Estimated by a model fitted to DFT

We ran ML-estimated r²SCAN+rVV10 on Fm-3m TaC(100) on Pmn21 Te2SO7(010) (remark: this method failed a lab check: work of separation) and found that its work of separation is 0.7 J/m².
When Co(101̄0) [P6₃/mmc] with a CoAl(110) [Pm3̄m] overlayer is calculated with ML-estimated r²SCAN+rVV10, the work of separation is 4.13 J/m².